Crystal	Symmetry	Theory	Remark	Result
interface of InP with In0.6875Al0.125Ga0.1875As0.5P0.5, strained to GaAs (110)	-	ML-HSE06 + SOC	this method failed a lab check	Ev(InP) - Ev(In0.6875Al0.125Ga0.1875As0.5P0.5) -0.17 eV
rhombohedral Al2 Ni8 Re1 Si6	R3	ML-r²SCAN	-	bulk modulus B 204 GPa